Q: What does ML-r2SCAN with spin–orbit coupling give for RbInBr4 (C2/m)?
A: The band gap Eg including spin-orbit coupling (r2SCAN) is 2.95 eV.